Machine-learning estimates for known or invented materials (not first-principles results)

ML-DFT-HSE06 run on C15H10ClN3O5 (001) (P-1, triclinic), from the bulk band edges finished: VBM depth below vacuum = 6.3 eV